Surrogate-model predictions

Compound  Theory  Remark  Result
RuAl (110)/Co-terminated CoSi (111) stack  ML-predicted r²SCAN+rVV10  this method has passed no lab check, and failed one on pairs that react  ideal work of separation (W_sep) 3.78 J/m^2
orthorhombic CaTiO3 (100) on top of tetragonal InGaSb2 (100) [zincblende (110)]  ML-predicted r²SCAN+rVV10  -  separation work 0.48 J/m^2